ML estimates for materials that may not exist:

Cs2Bi2Ti3O10 (space group I4/mmm)
functional: ML-r2SCAN+rVV10
energy of formation including the spin-orbit interaction: -2.50 eV per atom

BaSr2Hf2O7 (space group I4/mmm)
functional: ML-DFT-r2SCAN
m_pol (holes): 6.9 m₀